Estimates, from a fitted model

For each compound: ML-estimated band gap [eV]; ML-estimated bulk modulus B [GPa]
Lu0.8Er0.2LaS3: 2.17, 77
EuCu2Si0.9Ge0.1S4 (P3121): 2.39, 69
RbCo0.59Sn0.41Cl3: 2.96, 20.2
Cs3Sb2I2.9Cl6.1: 2.48, 13.8
Al0.39Ga0.61As: 1.93, 76
Ga1.84Nd0.16CuS3.5: 2.23, 59
CsTa3S2O12: 3.94, 60
Y4GaSbSe9: 1.44, 57
Ba0.96Zn0.04SbTe3: 0.61, 27.8
PtSeS: 0.85, 49.6
Sr2CuTe (Cmcm): 1.37, 32.0
SnTeRu: 0.32, 102
Br3CdCs0.03Rb0.97: 3.99, 18.6
In0.17Al0.83Sb0.2P0.8: 1.76, 76
CsMn0.8Pb1.2Br5: 3.26, 12.5
OTe: 2.18, 33.5
CaLa2Ti2.55Zr0.45O10: 3.54, 145
Ba2CuO2H2 (I4/mmm, #139): 2.34, 49.1
CeK0.05Rb0.95Se4: 1.54, 29.1
Cu0.98Sr0.02CrFeO4 (Fd-3m): 1.34, 163
Ba2Te2GeS2: 1.71, 30.3
CsInW3S8: 1.22, 37.3
CaNb4O11: 3.71, 167
K4Na3Nd7O14: 5.05, 77
Cs0.2K0.8F: 10.15, 30.4
DyIn6Bi9S21I6: 1.54, 35.0
NiS0.997Br0.003: 0.23, 110
BiBr2CdS: 1.97, 31.9
Ge0.4TeSi0.6: 1.02, 29.7
Sn0.98In0.02Se2: 1.15, 32.3
CuGa0.93In0.07Se2: 1.61, 65
HCuVO4 (Cmcm, #63): 2.30, 68